Estimates, from a fitted model

# ML-estimated volume per atom [Å³]; ML-estimated Debye temperature [K]
Mg0.85Ca0.15Sr2O4 | 14.08 439
NCl3O4F10 | 14.53 178
KVSe2O9 | 14.55 300
Li3YC3O9 | 10.60 490
Rb3Sm3Be2Cd3Se11 | 27.9 186
BeGa2Sb2 | 23.2 278
Cs2CdAu4S4 | 28.0 113
H4C18Cl2N10O | 12.22 271
CsSe1.6S0.4P3O13 | 14.70 315
LaAg11 | 18.66 202
Cl0.2MgO4S0.8 | 11.96 541
IrCuMoO6 | 11.00 388
CsTmSiO4 | 15.70 349
N2H5BrO4 | 11.01 238
AsC2H8IO | 12.74 199
RbH3S2O6 | 13.46 246
NdMnH3P5SN8 | 13.23 445
CsFe(CuS2)2 | 23.3 230
C6Cl6FeH4O8Re2 (No. 14) | 17.37 193
Rb4Ge23 | 23.8 258
CaIr0.19Rh0.81O3 | 11.28 453
TaBe2 | 11.33 505
YBS3 | 19.41 352
Sr3TbAlO6 (No. 167) | 14.33 438